Neural-network predictions (not simulated directly).

When F-43m CdTe(100) on Fd-3m Ge(110) is calculated with ML-r²SCAN+rVV10 (remark: this method failed a lab check), the work of separation is 0.96 J/m².
We ran ML-r²SCAN+rVV10 on GaS(0001) (P6$_3$/mmc) on top of Ge(111) (Fd-3m), lattice match 2 (remark: this method failed a lab check) and found that its work of separation is 0.33 J/m².